Surrogate-model predictions

P-3m1 Ag2BaS2(10-11) on Pa-3 RuSe2(100) by ML-r2SCAN+rVV10 => work per unit area to separate the interface into two free surfaces 0.6 J/m^2
Cmcm VB(010) covered by P4/mmm BaNb4O6(001) by ML-r2SCAN+rVV10 => work per unit area to separate the interface into two free surfaces 4.55 J/m^2
I4/mmm WSi2(001) covered by P63/mmc Mg(10-11) by ML-r2SCAN+rVV10 => work per unit area to separate the interface into two free surfaces 2.13 J/m^2
Fm-3m PaAs(100) covered by P63/mmc NbSe2(0001) by ML-r2SCAN+rVV10 => work per unit area to separate the interface into two free surfaces 1.64 J/m^2